Estimated by a model fitted to DFT

[estimated r2SCAN+rVV10] Fm-3m Ir(100)/I-42d ZnSiAs2(110) (remark: this method failed a lab check: work of separation): work of separation = 3.85 J/m²
[estimated r2SCAN+rVV10] CuAl2-type Ta2B(101)/Ca(001) interface (remark: this method has passed no lab check, and failed one on pairs that react): work of separation = 2.36 J/m²
[estimated r2SCAN+rVV10] Pm-3m Ti3InN(111)/P4/mbm V3B2(110): work of separation = 4.88 J/m²
[estimated r2SCAN+rVV10] P6/mmm YB2(11-20) on P63mc MoN(10-10): work of separation = 3.34 J/m²
[estimated r2SCAN+rVV10] Cu(001) on PtSi(111) (MnP structure) (remark: this method has passed no lab check, and failed one on pairs that react): work of separation = 2.94 J/m²
[estimated r2SCAN+rVV10] Fdd2 PtF4(110)/Pmc2_1 AlInN2(010) [wurtzite (10-10)]: work of separation = 1.7 J/m²
[estimated r2SCAN+rVV10] P6_3/mmc Ti3Al(10-10)/Pm-3m YZn(100): work of separation = 3.17 J/m²
[estimated r2SCAN+rVV10] Pm-3m SmRh(100) on Pm-3m BaSnO3(110) (remark: this method failed a lab check: work of separation): work of separation = 3.05 J/m²